Learned estimates of DFT results for materials that may not exist (not simulated directly)

We ran ML-r²SCAN+rVV10 on NiGe2C3 in Immm and found that its largest atomic moment is 0.7 μB.

We ran ML-r²SCAN on Ru2FeMg3 in I-4m2 and found that its largest atomic moment is 3.1 μB.